Machine-learning estimates, not calculations

| Compound | Functional | Remark | Result |
|---|---|---|---|
| Pnma TiB(001) on I-42d MgSiAs2(001) | surrogate r²SCAN+rVV10 | this method failed a lab check: work of separation | work of interfacial separation 2.85 J m⁻² |
| C2/c neodymium metaborate (10-1) covered by Cmcm silver copper sulfide (010) | surrogate r²SCAN+rVV10 | - | work of interfacial separation 0.44 J m⁻² |
| Pm-3m CuAu3(100) covered by Pm-3m HfIr3(110) | surrogate r²SCAN+rVV10 | - | work of interfacial separation 4 J m⁻² |
| Pa-3 platinum diphosphide (100) covered by Fd-3m zinc gallate (100) | surrogate r²SCAN+rVV10 | - | work of interfacial separation 2.51 J m⁻² |
| Fm-3m iridium(110) covered by Pm-3m TbMg(110) | surrogate r²SCAN+rVV10 | - | work of interfacial separation 4.69 J m⁻² |
| Fd-3m Fe3O4(100) on I4/mmm PbF4(001) | surrogate r²SCAN+rVV10 | this method failed a lab check: work of separation | work of interfacial separation 4.96 J m⁻² |
| Pca21 hafnium oxide (110) covered by Pm-3n trimolybdenum silicide (110) | surrogate r²SCAN+rVV10 | this method failed a lab check: work of separation | work of interfacial separation 2.54 J m⁻² |
| copper(001)/Sn-ended calcium stannate (010) interface | surrogate r²SCAN+rVV10 | this method failed a lab check: a work of adhesion's change between two substrates | work of separation (WoS) 1.71 J m⁻² |
| I4/mmm bismuth oxyselenide (101) covered by Pmn21 silver thiophosphate (010) | surrogate r²SCAN+rVV10 | - | work of interfacial separation 0.43 J m⁻² |
| Fm-3m xenon(111) covered by C2/m cobalt monogermanide (100) | surrogate r²SCAN+rVV10 | this method failed a lab check: work of separation | work of interfacial separation 0.28 J m⁻² |
| Pm-3m ScPt3(111) covered by Pm-3m TmIn3(111) | surrogate r²SCAN+rVV10 | - | work of interfacial separation 3.03 J m⁻² |
| I41/amd tin(100) covered by Pm-3m SrTl(100) | surrogate r²SCAN+rVV10 | - | work of interfacial separation 1.53 J m⁻² |